ML-r²SCAN+rVV10 gives Nb5Te4(110) [I4/m]/GaP(110) [F-43m] an interfacial dipole energy of -0.81 eV.

ML-r²SCAN+rVV10 predicts that Ca3SnO(110) [Pm-3m]/Ba2ZrO4(001) [I4/mmm] has an interfacial dipole energy of 1.58 eV.

ML-r²SCAN+rVV10 gives CdF2(111) [Fm-3m]/BSbS4(100) [I-4] an interfacial dipole energy of 0.40 eV.

ML-r²SCAN+rVV10 gives Pnma ZrPtGe(001) on P63mc CdS(10-10) an interfacial dipole energy of -0.30 eV.